the junction between Ge0.28125Si0.71875 and Ge0.75Si0.25 on Si0.72Ge0.28(001) was studied in ML-HSE06 with spin–orbit coupling (remark: this method failed a lab check), where its hole barrier from Si0.71875Ge0.28125 into Si0.25Ge0.75 equals -0.49 eV.